Machine-learning estimates, not calculations

orthorhombic Ti3B4 (001) on top of cubic HfRu (100) by surrogate r²SCAN+rVV10 → ideal work of separation 4.25 J/m²
cubic Cu3NbS4 (100) on top of orthorhombic CaTiO3 (010) by surrogate r²SCAN+rVV10 → ideal work of separation 1.01 J/m²
Pm-3m Cu3Au(110) on I-42m NiSi3P4(100) by surrogate r²SCAN+rVV10 (remark: this method failed a lab check: work of separation) → ideal work of separation 2.01 J/m²
cubic FeNi3 (110) on top of fcc Ag (110) by surrogate r²SCAN+rVV10 → ideal work of separation 2.53 J/m²
trigonal SnS2 (0001) on top of antifluorite Na2Te (111) by surrogate r²SCAN+rVV10 → ideal work of separation 0.28 J/m²
P63/mmc Hf(10-10) on Pnma SrIn2O4(101) by surrogate r²SCAN+rVV10 (remark: this method failed a lab check: work of separation) → ideal work of separation 3.56 J/m²
P6/mmm BaAg5(10-10) on P63/mmc Re(0001) by surrogate r²SCAN+rVV10 → ideal work of separation 2.48 J/m²
hexagonal NbAu2 (10-10) on top of β-W (111) by surrogate r²SCAN+rVV10 → ideal work of separation 5.98 J/m²
rutile IrO2 (100) on top of hexagonal GaN (11-20) by surrogate r²SCAN+rVV10 (remark: this method failed a lab check: work of separation) → ideal work of separation 2.21 J/m²
rock-salt PaAs (100) on top of cuprite Cu2O (110) by surrogate r²SCAN+rVV10 (remark: this method failed a lab check: work of separation) → ideal work of separation 2.3 J/m²
fcc Pb (110) on top of orthorhombic Ba2ZnSb2 (010) by surrogate r²SCAN+rVV10 (remark: this method failed a lab check: work of separation) → ideal work of separation 0.69 J/m²
Al (001) bonded to V-ended aluminium diboride-type VB2 (0001) by surrogate r²SCAN+rVV10 (remark: this method has passed no lab check, and failed one on pairs that react) → ideal work of separation 4.35 J/m²